Estimated by a model fitted to DFT

crystal; symmetry; case; method; result
Si; Fd-3m; Ag_Si–V_Si pair carrying total charge +1, diamond-cubic; ML-predicted r2SCAN; energy barrier for diffusion (excluding formation) 1.38 eV
TaN; P-6m2; Ru_N-V_N pair, WC-type; surrogate r2SCAN; migration enthalpy 4.96 eV